Surrogate-model predictions

## hexagonal WC (10-10)/orthorhombic Cr3C2 (001)
ML-estimated r²SCAN+rVV10 results
work of separation: 6.28 J/m²

## tetragonal Mo3B2 (110)/SnSe (100) (Pnma)
ML-estimated r²SCAN+rVV10 results
remark: this method failed a lab check: work of separation
work of separation: 2.24 J/m²

## tetragonal Bi2O2Se (101)/trigonal SnSe2 (0001)
ML-estimated r²SCAN+rVV10 results
work of separation: 0.35 J/m²

## cubic Nb3Au (110)/hexagonal NbN (10-10)
ML-estimated r²SCAN+rVV10 results
work of separation: 4.29 J/m²

## trigonal Ba3MgNb2O9 (01-11)/hexagonal Al5C3N (0001)
ML-estimated r²SCAN+rVV10 results
work of separation: 1.59 J/m²

## hexagonal Ru (10-11)/cubic AgSbF6 (110)
ML-estimated r²SCAN+rVV10 results
remark: this method failed a lab check: work of separation
work of separation: 1.19 J/m²

## cubic Rh (111)/hexagonal CuI (10-10)
ML-estimated r²SCAN+rVV10 results
remark: this method failed a lab check: work of separation
work of separation: 1.81 J/m²

## tetragonal Ba2HfS4 (001)/rhombohedral ScBO3 (10-14)
ML-estimated r²SCAN+rVV10 results
work of separation: 0.77 J/m²